Estimated by a model fitted to DFT

surrogate HSE06 gives vacancy-mediated Ta diffusion on the B sublattice in zinc-blende boron arsenide (charge state +1) a migration barrier of 3.95 eV.
ML-HSE06 gives W_i migration in monoclinic zirconia (charge state 0) a migration barrier of 2.82 eV.